| Formula | Symmetry | Method | Total (electronic + ionic) dielectric constant |
|---|---|---|---|
| MgTiOF4 | Pca21 | ML-HSE06 | 9.6 |
| LiS4Si2H4Cl2 | C2/m | ML-r2SCAN+rVV10 and HSE06 | 5.15 |
| Ba4As2Se | Pnma | ML-r2SCAN and r2SCAN+rVV10 | 19.4 |
| Bi2TeS2 | P3m1 | ML-r2SCAN and r2SCAN+rVV10 | 62.2 |
| Sb2CNH3F14 | P21/m | ML-r2SCAN and r2SCAN+rVV10 | 4.30 |
| Cs4SnO4 | P-43n | ML-r2SCAN and r2SCAN+rVV10 | 9.0 |
| LaGdCu2O2Te2 | P4mm | ML-r²SCAN | 20.7 |
| NiSe3O9 | Cc | ML-r2SCAN+U and HSE06 | 6.32 |
| SrAlO(BO3) | Pccn | ML-r²SCAN | 7.3 |
| CaHfF5 | C2/c | ML-r2SCAN+U, with HSE06's ε∞ | 7.3 |
| 6H-Ba3Cr2MoO9 | - | ML-r2SCAN+U and PBEsol+U | 22.6 |
| Hg3P8 | P-3m1 | ML-r²SCAN | 13.8 |